Surrogate-model predictions

Compound & Space group & Case & Method & Migration barrier [eV] \\
\hline
TaC & Fm-3m & Zn migration by the vacancy mechanism, rock-salt, on Ta's site, paired with a vacancy of Ta & ML-r²SCAN & 4.36 \\